Estimates for ideal, clean interfaces

Task: estimate the ML-estimated r2SCAN+rVV10 result for P63/mmc Hf2S(10-10) on Pm-3m LaSn3(111).
Answer: interface separation energy 2.01 J/m2

Task: estimate the ML-estimated r2SCAN+rVV10 result for a Mo(110)/Ta3B2(110) junction.
Answer: interface separation energy 6.92 J/m2

Q: What does ML-estimated r2SCAN+rVV10 give for a Ru(10-11)/ilmenite-type CaSnO3(10-14) junction (remark: this method failed a lab check: work of separation)?
A: The interface separation energy is 1.86 J/m2.

Task: estimate the ML-estimated r2SCAN+rVV10 result for a CoPt(001)/InGaN2(010) [wurtzite (10-10)] junction (remark: this method failed a lab check: work of separation).
Answer: interface separation energy 2.69 J/m2

Q: What does ML-estimated r2SCAN+rVV10 give for a Ti2AlC(0001)/ZnGa2Se4(001) junction (remark: this method failed a lab check: work of separation)?
A: The interface separation energy is 3.52 J/m2.

Q: What does ML-estimated r2SCAN+rVV10 give for a rhombohedral Al2O3(01-12)/MgNb2O6(010) junction?
A: The interface separation energy is 2.55 J/m2.

Q: What does ML-estimated r2SCAN+rVV10 give for Cmcm Nb2B3(111) on Pnma SnSe(100) (remark: this method failed a lab check: work of separation)?
A: The interface separation energy is 1.31 J/m2.

Q: What does ML-estimated r2SCAN+rVV10 give for a NdPt2(110)/TiRu(110) junction?
A: The interface separation energy is 3.77 J/m2.

Task: estimate the ML-estimated r2SCAN+rVV10 result for a Cu(111)/Y2BiO2(101) junction.
Answer: interface separation energy 1.38 J/m2

Task: estimate the ML-estimated r2SCAN+rVV10 result for a MgAl2O4(100)/MgSe(100) junction.
Answer: interface separation energy 1.66 J/m2

Task: estimate the ML-estimated r2SCAN+rVV10 result for a Mo3Ga(111)/hexagonal MoTe2(0001) junction (remark: this method failed a lab check: work of separation).
Answer: interface separation energy 1.51 J/m2

Q: What does ML-estimated r2SCAN+rVV10 give for P63/mmc NbSe2(0001) on R-3m SrNiF6(11-20) (remark: this method failed a lab check: work of separation)?
A: The interface separation energy is 0.33 J/m2.